Within ML-r2SCAN+U+rVV10, the (11-20) surface of ZnNiO2 (space group R-3m) is found to have a surface energy σ of 2.0 J/m2.